Estimated by a model fitted to DFT

fcc Au(111)/fergusonite GdNbO4(22-1) stack
functional: surrogate r2SCAN+rVV10
remark: this method failed a lab check: work of separation
separation work: 0.7 J/m²